ML-r²SCAN gives Ba$_{4}$Ra$_{4}$Sn$_{2}$Bi [C2/m] a formation enthalpy of -0.6 eV atom⁻¹.
ML-r²SCAN gives Cs$_{3}$Pt$_{2}$O$_{4}$ [Cmcm] a formation enthalpy of -1.1 eV atom⁻¹.
ML-r²SCAN gives Ta$_{8}$Al$_{2}$Fe [P-1] a formation enthalpy of -0.1 eV atom⁻¹.
ML-r²SCAN gives Mg$_{3}$TaVIn$_{6}$Ni$_{7}$ [Pmmn] a formation enthalpy of -0.2 eV atom⁻¹.
ML-r²SCAN predicts that ZrCuZn3 [P21/m] has a formation enthalpy of -0.2 eV atom⁻¹.
ML-r²SCAN gives Sm$_{2}$PN$_{3}$ [C2/m] a formation enthalpy of -1.4 eV atom⁻¹.
ML-r²SCAN predicts that Ca$_{4}$Mg$_{6}$Bi$_{2}$S$_{7}$O [R-3m] has a formation enthalpy of -1.8 eV atom⁻¹.
ML-r²SCAN predicts that Mn$_{5}$RuRh$_{6}$ [Immm] has a formation enthalpy of -0.3 eV atom⁻¹.